Estimated by a model fitted to DFT

Q: What does ML-predicted DFT-HSE06 give for diffusion of the Ni_Si-V_Si complex in 4H-CSi (charge state 0)?
A: The migration barrier is 4.62 eV.